{"compound": "ReO(PO₄)", "space_group": "P4/n, tetragonal", "system": "(001) facet", "method": "ML-DFT (r2SCAN)", "valence band maximum below the vacuum level [eV]": 6.53}
{"compound": "Hg₀.₅Zn₀.₅S₀.₄₃₇₅Te₀.₅₆₂₅/In₀.₅₆₂₅Al₀.₄₃₇₅As₀.₅Sb₀.₅ heterojunction, pseudomorphic on InAs(001)", "method": "ML-HSE06 + SOC", "remark": "this method failed a lab check", "valence-band edge of Hg₀.₅Zn₀.₅S₀.₄₃₇₅Te₀.₅₆₂₅ above that of In₀.₅₆₂₅Al₀.₄₃₇₅As₀.₅Sb₀.₅ [eV]": -0.29}